# Approximate values from a learned model for known or invented materials (not calculations)

A (311) slab of intermetallic La<sub>2</sub>Pt<sub>4</sub>Ga<sub>5</sub> (Fmmm) was studied in ML-r2SCAN meta-GGA, where its electron work function equals 3.8 eV.